Machine-learning estimates, not calculations

With ML-estimated HSE06, we obtain for La replacing an Al atom next to a Co_i interstitial in alpha-Al2O3 (space group R-3c) (remark: shallow levels aren't counted) a (-1/-2) level measured from the valence band maximum of 8.09 eV. Calculations on the nearest-neighbour configuration of the Hf interstitial and a single B atom replacing Hf in monoclinic HfO2 with ML-HSE06 (remark: shallow levels aren't counted) yield a thermodynamic 0/-1 level above the valence band of 4.67 eV. Calculations on the first-neighbour pair formed by interstitial Ga and the Cl_N substitutional defect in wurtzite GaN with estimated HSE06 (remark: shallow levels aren't counted) yield a E(+1/0) − E_VBM of 3.14 eV. Calculations on one B atom in place of a host N atom next to one Zn atom in place of a host B atom in h-BN (space group P63/mmc) with surrogate HSE06 (remark: shallow levels aren't counted) yield a transition level for +1/0 relative to the VBM of 1.59 eV.